Formula & Symmetry & Functional & Predicted band gap [eV] \\
\hline
Pd$_5$Tl$_3$ & P$\bar{3}$m1 & ML-r2SCAN & 0.0 \\
AgPd$_2$(PO$_4$)$_2$ & Fddd & ML-r2SCAN & 0.0 \\
Ti$_4$CrNS$_2$ & P2/m & ML-r2SCAN & 0.0 \\
Na$_2$Ca$_3$H$_2$(PO$_4$)$_2$ & P$\bar{1}$ & ML-optB86b-vdW & 5.0 \\
CrNb$_4$Te$_8$ & P6$_3$/mmc & ML-r²SCAN+rVV10 & 0.0 \\
ZrGa$_5$Sn$_3$RuO$_{12}$ & P4/mmm & ML-r2SCAN & 0.1 \\
Na$_2$Sr$_3$Y$_3$Cu$_3$As$_9$S$_2$ & P$\bar{1}$ & ML-r²SCAN+rVV10 & 0.0 \\
CuCr2O7 & C2/c & ML-r²SCAN+U & 1.8 \\
Ba$_2$Ni$_2$NpSe$_5$ & C2/m & ML-r2SCAN & 0.0 \\
Hf$_2$Mg$_6$CuSn$_3$ & Cmcm & ML-r2SCAN & 0.0 \\
Ti$_5$BeSb$_2$ & I4/mcm & ML-r2SCAN & 0.0 \\
Hf$_3$Hg$_2$N$_2$ & R$\bar{3}$m & ML-PBEsol & 0.0 \\